Calculated results with some random noise added

* ZrO2 in P21/c, Mg_Zr bound to a nearest-neighbour Zr vacancy, q = -6, monoclinic: approximate r2SCAN (remark: The guest and the vacancy have formal charges of one sign, so they may repel, and be kept together only by the definition) rate-limiting migration barrier (along [0 0 1]) 1.67 eV
* cubic BN, interstitially diffusing O with charge 0: approximate r2SCAN migration energy (in all three dimensions) 2.2 eV
* InGaZnO4, interstitial Au, q = +1, ordered crystalline: approximate r2SCAN (remark: r2SCAN's barrier changed by +0.31 eV from the smaller supercell to the larger, so it may not be converged in the cell's size) hopping barrier for long-range diffusion (along [0 1 0]) 1.15 eV
* TaN in P-6m2, F_int, WC-type: approximate r2SCAN (remark: In r2SCAN a form with the displaced host atom further from the guest, or the host further rearranged, lies up to 1.2 eV below the lowest compact form) migration energy (along [0 0 1]) 3.75 eV
* Sc2O3 in Ia-3, B hopping via vacancies, bixbyite, on Sc's site, paired with a vacancy of Sc, charge -3: approximate r2SCAN long-range migration barrier (in all three dimensions) 2.68 eV
* LiTaO3 in R3c, Ge migration by the interstitial mechanism, rhombohedral, charge +4: approximate HSE06 activation energy for migration (in all three dimensions) 2.84 eV
* NiSi in Pnma, migration of interstitial N, orthorhombic: approximate r2SCAN diffusion barrier (along [1 0 0]) 0.86 eV
* zinc-blende AlAs, Si_int [0]: approximate HSE06 (remark: At the highest saddle the closed shell isn't the lowest electronic state; If the spin changes on the way, to 2 unpaired electrons, the barrier in r2SCAN could be as low as 0.52 eV) diffusion barrier (in all three dimensions) 1.16 eV
* InGaAs2 in P-4m2, Cr(i) in charge state +1, ordered zinc-blende, unpaired electrons: 5: approximate HSE06 migration energy (within the (0 0 1) plane) 0.19 eV
* ZnSe in F-43m, interstitial Cl with charge -1, zinc-blende: approximate HSE06 activation energy for migration (in all three dimensions) 0.69 eV
* β-Si3N4, S_N + V_N complex in the +2 charge state: approximate r2SCAN long-range migration barrier (in all three dimensions) 5.04 eV
* TaC in Fm-3m, N on the C site paired with a C vacancy, rock-salt: approximate r2SCAN kinetic barrier to long-range diffusion (in all three dimensions) 3.77 eV